# Estimates from a network trained on simulations for known or invented materials

LiGdSi31IrN44 (P-1)
functional: ML-DFT-r2SCAN
bulk-to-shear modulus ratio: 1.73

AgAlTe2 (Ibam)
functional: ML-r²SCAN+rVV10 and r²SCAN
hole polaron binding energy: 12.0 meV

Ag6TaNbSe8 (P-4m2)
functional: ML-r²SCAN+rVV10
Young's modulus of elasticity: 26.1 GPa

RaVO3 (Pm-3m)
functional: ML-r²SCAN+rVV10
ferromagnetic stabilization energy relative to the lowest competing magnetic order: 10 meV per magnetic atom

Ta3AlB4 (Pmmm)
functional: ML-DFT-r2SCAN
solar-weighted absorptance of an optically thick sample: 44.3 %

Al5Ga6Fe4B15 (Pm)
functional: ML-DFT-r2SCAN
remark: probably metallic, and in good metals electrons carry most of the heat
κ_min: 1.96 W/(m·K)

Y2ZnRh2 (Cmmm)
functional: ML-DFT-r2SCAN
interband imaginary permittivity ε″ at 1.25 eV: 23.8

KNdF4 (P-6)
functional: ML-DFT-r2SCAN
mean atomic volume: 15.0 A^3/atom